{"formula": "Rb2Fe2TiMo6O24", "sg": "P-1, #2", "xc": "ML-r²SCAN+U shifted to the HSE06 gap", "refractive index along the c axis at 589 nm": 2.02}
{"formula": "Cu2MnSnS4", "sg": "Cc, #9", "xc": "ML-r²SCAN+rVV10", "energy difference between the first and second conduction bands [eV]": 1.16}
{"formula": "Mg3Zn6CoB6Rh9", "sg": "C2/m, #12", "xc": "ML-DFT-r2SCAN", "imaginary part of the dielectric constant due to interband transitions at 0.5 eV": 48}
{"formula": "Cs2RbLiAl3H15", "sg": "R-3m, #166", "xc": "ML-r²SCAN shifted to the HSE06 gap", "n(589 nm)": 1.73}
{"formula": "Na2BrF7", "sg": "P-1, #2", "xc": "ML-DFT-r2SCAN", "density-of-states mass of conduction electrons [m₀]": 10.8}
{"formula": "KHoP4O12", "sg": "C2/c, #15", "case": "temperature: 300 K", "xc": "ML-DFT-r2SCAN", "thermal-conductivity-weighted median phonon group velocity [km s⁻¹]": 2.16}
{"formula": "V2AsPO10", "sg": "P212121", "xc": "ML-DFT-r2SCAN", "ωLO,max at Γ [cm-1]": 1187}
{"formula": "NaRhS2", "sg": "P63/mmc", "xc": "ML-r²SCAN + spin-orbit coupling", "band gap Eg including spin-orbit coupling (r2SCAN) [eV]": 1.21}
{"formula": "Sr2GeTe2Se2", "sg": "P2_1/m, #11", "xc": "ML-DFT-HSE06", "predicted spin-orbit-corrected direct band-gap energy [eV]": 1.03}
{"formula": "CaNi3", "sg": "I4/mmm", "xc": "ML-DFT-r2SCAN", "spin polarization of the current [%]": 30}
{"formula": "Sr3Pd2MoO9", "sg": "P-3m1, #164", "xc": "ML-r²SCAN+U", "imaginary part of the dielectric constant due to interband transitions at 1.5 eV": 6.00}
{"formula": "ErFeGa5", "sg": "P4/mmm", "xc": "ML-DFT-r2SCAN", "C44 [GPa]": 58.1}
{"formula": "CsMgInBr6", "sg": "P312", "xc": "ML-r²SCAN+rVV10 shifted to the HSE06 gap", "long-wavelength limit of the optical refractive index n∞": 1.76}
{"formula": "VRhTa", "sg": "Pnma, #62", "xc": "ML-DFT-r2SCAN", "highest spin moment in any atom-centred sphere [Bohr magnetons]": 0.99}
{"formula": "La2MgCo9", "sg": "R3m, #160", "xc": "ML-DFT-r2SCAN", "imaginary part of the dielectric constant due to interband transitions at 2 eV": 23.0}
{"formula": "ZrIr9In2", "sg": "P4/mmm", "xc": "ML-DFT-r2SCAN", "remark": "probably metallic, and in good metals electrons carry most of the heat", "κL,min [W m⁻¹ K⁻¹]": 0.89}
{"formula": "Ti2RuGa2", "sg": "P4bm, #100", "xc": "ML-DFT-r2SCAN", "imaginary part of the dielectric constant due to interband transitions at 1.25 eV": 33.9}
{"formula": "PdAg2Mg3", "sg": "P-31m, #162", "xc": "ML-DFT-r2SCAN", "bulk resistivity times mean free path along the axis where the product is largest [×10⁻¹⁶ Ω m²]": 10.3}
{"formula": "Ba2In5P5", "sg": "Pnma, #62", "xc": "ML-r²SCAN+rVV10", "electron effective mass along [001] [m₀]": 0.64}
{"formula": "Cu2SiSe3", "sg": "Cc", "case": "Cu vacancy", "xc": "ML-r²SCAN+rVV10 with HSE06 band edges", "remark": "further charges may be stable", "(0/-1) acceptor level below the conduction band [eV]": 1.37}
{"formula": "GaN(000-1) covered by ScZn12", "xc": "ML-r²SCAN with HSE06 band edges", "remark": "this method failed a lab check", "p-type barrier height [eV]": 2.11}
{"formula": "In3Sb2Te2", "sg": "C2/m", "xc": "ML-DFT-r2SCAN", "reflectance at a wavelength of 450 nm [%]": 54.8}
{"formula": "Cs5Mn4In4CoBr19", "sg": "P-3m1, #164", "xc": "ML-r²SCAN+U+rVV10 shifted to the HSE06 gap", "n(589 nm)": 2.11}
{"formula": "Ba6Na3La6NbSe19", "sg": "P-43m, #215", "case": "temperature: 300 K", "xc": "ML-DFT-r2SCAN", "heat-capacity-weighted anharmonic linewidth-to-frequency ratio in percent": 2.88}